## Ni2SiS4 (P-1)
ML-HSE06 results
estimated E$_g$: 1.82 eV

## Zr2Ni5BaB2 (P4/mbm)
ML-r2SCAN results
plasma energy ħω_p: 3.14 eV

## amorphous Si8S50Te42
ML-r2SCAN results
remark: a learned potential made the glass
total dielectric constant (electronic + ionic): 18.1

## SrNiOS (P4/nmm), (001) surface
ML-r2SCAN+U+rVV10 results
IP: 4.77 eV

## CsLi$_2$ICl$_2$ (Cmcm, orthorhombic)
ML-r2SCAN+rVV10 results
effective mass of holes: 1.88 m0

## Cr$_3$Am(CoO$_3$)$_4$ (C2, monoclinic)
ML-r2SCAN+U results
heat of formation: -1.93 eV/atom

## Ca2Mn2AgPd7 (P1)
ML-r2SCAN results
heat of formation: -0.49 eV/atom

## Na$_3$V$_5$O$_{14}$ (P31m, trigonal)
ML-r2SCANh results
remark: without LO-TO splitting
maximum zone-center phonon frequency (no LO-TO splitting): 1050 cm^-1

## Pt$_5$Te$_7$ (P3m1, trigonal)
ML-r2SCAN results
heat of formation: -0.37 eV/atom

## amorphous Fe$_{54}$Co$_{19}$Ti$_{19}$B$_8$
ML-r2SCAN results
remark: a learned potential made the glass
formation energy per atom: -0.01 eV/atom

## VRuSb (F-43m)
ML-r2SCAN+rVV10 results
effective mass of holes: 0.85 m0

## amorphous SiO$_2$-Bi$_2$O$_3$-GeO$_2$ (26.6 mol% Bi$_2$O$_3$ and 17.7 mol% GeO$_2$, balance SiO$_2$)
ML-r2SCAN+rVV10 results
remark: a learned potential made the glass
mass density: 5.55 g/cm^3

## amorphous Ge30Se47Te23
ML-r2SCAN with HSE06's shift results
remark: a learned potential made the glass; this method failed a lab check
estimated optical gap E$_{opt}$ from Tauc extrapolation: 1.09 eV

## Ag4ZnAl2 (R-3m)
ML-r2SCAN results
bulk modulus B: 100 GPa

## HfAlMg2 (P4/mmm)
ML-r2SCAN results
estimated E$_g$: 0.00 eV

## AgVO$_3$ (silver metavanadate) (Cm, monoclinic), $\mathrm{Fe_{V}}$
ML-HSE06 results
remark: further charges may be stable
(0/−) thermodynamic transition level above the valence band edge: 0.81 eV